These calculated values have been blurred a little, so none is exact

When the N interstitial, q = +1 in ZnSe (F-43m) (zinc-blende, unpaired electrons: 2) is calculated with approximate r2SCAN (remark: If the spin changes on the way, to 0 unpaired electrons, the barrier in r2SCAN could be as low as 0.99 eV; If the spin changes on the way, to 0 unpaired electrons, the barrier in HSE06 could be as low as 1.06 eV; In r2SCAN, in the smaller cell, this record's own spin lies at only 0.99 eV at the highest saddle of the path with 0 unpaired electrons), the energy barrier for diffusion (excluding formation) (in all three dimensions) is 1.61 eV.
When a nearest-neighbor pair of a Ga vacancy and As at a Ga site in zinc-blende GaAs is calculated with approximate HSE06 (remark: As_Ga–v_Ga can rearrange into a lower defect), the 0/-1 thermodynamic level (from VBM) is -0.17 eV.